Surrogate-model predictions for materials that may not exist:

crystal, symmetry, theory, long-wavelength refractive-index anisotropy
Rb₇SrGd₂B₁₅O₃₀, No. 155, ML-r2SCAN shifted to the HSE06 gap, 0.0060
Tl₂HgPaSe₄, No. 10, ML-r2SCAN+rVV10 shifted to the HSE06 gap, 0.225